Th6Ti2HN (Immm) | ML-r2SCAN | electronic density of states at the Fermi level N(E<sub>F</sub>) 0.94 per eV per atom